Machine-learning estimates, not calculations

## 2H-tungsten disulphide in P6_3/mmc, hexagonal, Ti_W-C_i associate
surrogate HSE06 results
binding energy of the complex (positive if bound) for Ti_W⁻ + C_i²⁺ ⇌ (Ti_W–C_i)⁺: 1.94 eV